Formula	Space group	Theory	Estimated band gap [eV]
Ac3Co5	Cmmm, orthorhombic	ML-r2SCAN	0.00
Na6SiBr3Cl6	P3m1, trigonal	ML-r2SCAN	1.60
AgPdY4	F-43m, cubic	ML-r2SCAN	0.00
LaPt2Tl2	P4/nmm	ML-r2SCAN	0.00
Ti6Ge	P21/m	ML-r2SCAN	0.00
Bi2Y3As	P-3m1, trigonal	ML-r²SCAN+rVV10	0.00
ZrAg3Y3Te8	C2, monoclinic	ML-r²SCAN+rVV10	0.56
SnNi5P2	P-3m1, trigonal	ML-r²SCAN+rVV10	0.00